Machine-learning estimates for materials that may not exist (not first-principles results).

rhombohedral Y-Pd-Lu compound Y4Pd3Lu [R-3m, No. 166] | ML-r2SCAN | universal elastic anisotropy (A_U): 0.074
orthorhombic As12O25 [Pmn21, No. 31] | ML-r2SCAN+rVV10 | E-modulus: 83 GPa
cubic HoLu3In4Pd12Pt4 [F-43m, No. 216] | ML-r2SCAN | solar absorptivity of the opaque material: 38.5 %
monoclinic Sr3CrSnSeO9 [Pm, No. 6] | ML-r2SCAN+U | θ_CW: -28 K
CaZrSe3 [Pnma] | ML-r2SCAN+rVV10 shifted to the HSE06 gap | Δn(589 nm): 0.42
orthorhombic indium gallium fluoride InGaF6 [Pbcn, No. 60] | ML-HSE06 | index of refraction: 1.464
monoclinic barium yttrium fluoride BaY2F8 [C2/m, No. 12], temperature: 300 K | ML-r2SCAN | median phonon MFP for thermal transport: 11.6 nm
monoclinic La2Mn2C2N [C2/m, No. 12] | ML-r2SCAN | RMS Fermi velocity: 2.94 ×10⁵ m/s
NiSi(011)/monoclinic Al2O3(100) interface | ML-r2SCAN+rVV10 with HSE06 band edges (remark: this method failed a lab check) | Schottky barrier Φ_p: 4.32 eV
orthorhombic PbB2O4 [Ama2, No. 40] | ML-r2SCAN shifted to the HSE06 gap | refractive index for 589 nm light polarised parallel to the c-axis: 2.02
monoclinic cesium potassium iron bromide CsKFe2Br8 [C2/m, No. 12] | ML-r2SCAN+U+rVV10 | magnetic moment: 0.000 μB/atom
triclinic Cs4Rb2Na3In3Br12Cl6 [P1, No. 1] | ML-r2SCAN+rVV10 | energy separation between the two highest valence bands: 0.009 eV